1. CoGa3–InGaP2(110) interface: ML-r²SCAN interface energy 0.81 J/m²
2. CdHgSeO [P1], (10-1) surface: ML-r2SCAN+D4 ionization energy 5.76 eV
3. orthorhombic NaTa3O8 [Pmm2]: ML-HSE estimated band gap 4.09 eV
4. SrAuSnF7 [P-1], (101) surface, from the bulk band edges: ML-HSE ionization energy 7.73 eV
5. orthorhombic Cs2IrOCl5 [Cmcm]: ML-r2SCAN+rVV10 energy of formation -1.49 eV/atom
6. BaLuAgTe3 [P21/m]: ML-r2SCAN+rVV10 hole mass 0.52 m_e
7. tetragonal Mg2Zn3Si6HgAs12 [I-4]: ML-r²SCAN hole mass 0.49 m_e
8. orthorhombic RbCuHfSe3 [Cmcm]: ML-HSE estimated band gap 1.20 eV
9. monoclinic Na2ZnNiF6 [P21/c]: ML-r2SCAN+U hole mass 3.5 m_e
10. monoclinic Ti2V15SbO41 [C2]: ML-r2SCAN+U estimated band gap 0.54 eV
11. monoclinic Ca2MoO4F [C2/m]: ML-r2SCAN+U+rVV10 hole mass 6.8 m_e
12. trigonal HfS2 [P-3m1], Nb atom occupying a Hf lattice site, at the defect's most favorable μ limit: ML-r2SCAN+rVV10 with HSE06 band edges (remark: further charges may be stable) formation energy with Fermi level in mid gap 0.68 eV